One useful number: AlS has an ML-estimated elastic constant c12 of 30.0 GPa. One useful number: Tb₃In₂Pd has an ML-estimated elastic constant c12 of 49.2 GPa.